Learned estimates of DFT results for possibly hypothetical materials:

crystal  theory  interface energy [J/m²]
Mn₅Si₃ in contact with SiGe(001)  ML-DFT (r2SCAN)  2.63
TiRe on Ge(110)  ML-DFT (r2SCAN)  0.43
Cr in contact with β-Ga₂O₃(010)  ML-DFT (r2SCAN)  1.85
Hf₅Si₃ in contact with AlP(110)  ML-DFT (r2SCAN)  0.80
Sr₅Ge₃ in contact with diamond(001)  ML-DFT (r2SCAN)  4.10
ZrGa in contact with ZnSe(001)  ML-DFT (r2SCAN)  -0.33
Fe3Si on Si(001), with segregated Ti  ML-DFT (r2SCAN)  1.60
TaCr2 on Ge(001)  ML-DFT (r2SCAN)  1.02
Ru2P on Si(001), with segregated P  ML-DFT (r2SCAN)  0.04
ZrOs₂ in contact with InP(110)  ML-DFT (r2SCAN)  0.34
NbSi₂ in contact with N-terminated diamond(001)  ML-DFT (r2SCAN)  3.41
PdSn₄ in contact with SiGe(110)  ML-DFT (r2SCAN)  0.65
Cr in contact with CdZnTe₂(110)  ML-DFT (r2SCAN)  1.87
Fe on ZnO(10-10)  ML-DFT (r2SCAN)  3.55
Au₅Sn in contact with SiGe(001)  ML-DFT (r2SCAN)  0.30
ScNi₂Ga in contact with Ga₂AsP(001)  ML-DFT (r2SCAN)  0.15
Hf₃Rh₅ in contact with Si(111), with Ga segregation  ML-DFT (r2SCAN)  0.16
PdSn in contact with AlGaN₂(0001)  ML-DFT (r2SCAN)  1.70
MoSi2 on InAlP2(001)  ML-DFT (r2SCAN)  1.81
TaAl3 on BeTe(110)  ML-DFT (r2SCAN)  1.35
NiSi in contact with AlGaN₂(0001̄)  ML-DFT (r2SCAN)  1.38
ScIr in contact with AlGaSb₂(001)  ML-DFT (r2SCAN)  0.53
NbO in contact with c-BN(001)  ML-DFT (r2SCAN)  0.21
Ta₅B₆ in contact with InAs(001)  ML-DFT (r2SCAN)  1.64
BeCu in contact with In₂AsP(001)  ML-DFT (r2SCAN)  1.11
TaN in contact with InP(001)  ML-DFT (r2SCAN)  -0.42
BePd on GaSb(001)  ML-DFT (r2SCAN)  0.64
CuGa₂ in contact with Ga₂AsSb(110)  ML-DFT (r2SCAN)  0.63
Ag on GaN(0001)  ML-DFT (r2SCAN)  1.65
Pd₂As in contact with CdS(101̄0)  ML-DFT (r2SCAN)  0.74
NbSn₂ in contact with β-Ga₂O₃(001)  ML-DFT (r2SCAN)  0.80
NiSb in contact with diamond(001)  ML-DFT (r2SCAN)  4.27